Output of a DFT surrogate.

ML-DFT (r2SCAN) run on K2Ca8Ac3B3O18 (P21) finished: effective mass of electrons along the crystallographic c axis = 0.58 mₑ
ML-r²SCAN+rVV10 run on KGaP2S7 (C2) finished: effective mass of electrons along the crystallographic c axis = 1.94 mₑ
ML-DFT (r2SCAN) run on Ho3TlSiSe7 (P63) finished: effective mass of electrons along the crystallographic c axis = 0.76 mₑ
ML-DFT (r2SCAN) run on Fr3Nd(AsO4)2 (P-3m1) finished: effective mass of electrons along the crystallographic c axis = 0.45 mₑ
ML-r²SCAN+U run on BaNiF4 (Cmc21) finished: effective mass of electrons along the crystallographic c axis = 15.8 mₑ
ML-r²SCAN+U run on Nd2NiO4 (P42/ncm) finished: effective mass of electrons along the crystallographic c axis = 0.67 mₑ
ML-DFT (r2SCAN) run on Li3TaO4 (Pnma) finished: effective mass of electrons along the crystallographic c axis = 0.76 mₑ
ML-r²SCAN+rVV10 run on Rb4Na12As3P9 (C2) finished: effective mass of electrons along the crystallographic c axis = 0.99 mₑ
ML-r²SCAN+U run on Bi3CaCoO6 (R-3c) finished: effective mass of electrons along the crystallographic c axis = 1.07 mₑ
ML-DFT (r2SCAN) run on KPbF5 (Imma) finished: effective mass of electrons along the crystallographic c axis = 1.06 mₑ
ML-r²SCAN+U run on BaVCu2WO8 (P-62c) finished: effective mass of electrons along the crystallographic c axis = 5.5 mₑ
ML-r²SCAN+rVV10 run on Ba4Sr12P8IBr4Cl3 (P1) finished: effective mass of electrons along the crystallographic c axis = 0.48 mₑ
ML-r²SCAN+rVV10 run on CsPt2S3 (R-3m) finished: effective mass of electrons along the crystallographic c axis = 1.20 mₑ
ML-DFT (r2SCAN) run on NaLi3Pt4Rh4O16 (I4) finished: effective mass of electrons along the crystallographic c axis = 3.6 mₑ
ML-r²SCAN+rVV10 run on Cs4BeSb3P8 (R-3m) finished: effective mass of electrons along the crystallographic c axis = 0.93 mₑ
ML-r²SCAN+rVV10 run on Ga2Te5 (I4/m) finished: effective mass of electrons along the crystallographic c axis = 0.43 mₑ